Approximate values from a learned model for materials that may not exist (not simulated directly).

At the ML-r2SCAN meta-GGA level, Ac2B4O9 (space group #2) shows a mh* of 7.2 m_0.

According to ML-r2SCAN meta-GGA, CsMg2Cu2 intermetallic (space group #191) has a shear modulus of 10.9 GPa.

At the ML-r2SCAN+rVV10 with HSE06 band edges level, F-43m GaAs(111)B on I41/amd CaCrO4(101) shows a band offset VBM(GaAs) − VBM(CaCrO4) of 3.49 eV.

At the ML-r2SCAN+rVV10 level, single-layer arsenene contacted by Ir(100) shows an unrelaxed W_sep of 2.55 J/m².